# Values estimated by a neural network for known or invented materials

a-La0.79Si0.21Ox; ML-r2SCAN+rVV10 (remark: a learned potential made the glass); formation energy: -3.61 eV/atom
a-Ti0.85Bi0.11W0.04Ox; ML-r2SCAN+rVV10 (remark: a learned potential made the glass); formation energy: -3.07 eV/atom
a-Ga0.66Ta0.34; ML-r2SCAN meta-GGA (remark: a learned potential made the glass); formation energy: 0.00 eV/atom
a-N0.41Na0.27H0.26Y0.06 (2.419 g/cc); ML-r2SCAN+rVV10 (remark: a learned potential made the glass); formation energy: -0.54 eV/atom
a-Te0.59W0.35As0.06; ML-r2SCAN+rVV10 (remark: a learned potential made the glass); formation energy: 0.00 eV/atom
a-Ge0.59Te0.41; ML-r2SCAN+rVV10 (remark: a learned potential made the glass); formation energy: 0.11 eV/atom
amorphous silicon yttrium magnesium barium oxynitride (Si0.58Y0.15Mg0.14Ba0.13O1.245N0.273); ML-r2SCAN+rVV10 (remark: a learned potential made the glass); formation energy: -2.83 eV/atom
amorphous cobalt-potassium (90 at.% Co and 10 at.% K); ML-r2SCAN meta-GGA (remark: a learned potential made the glass); formation energy: 0.21 eV/atom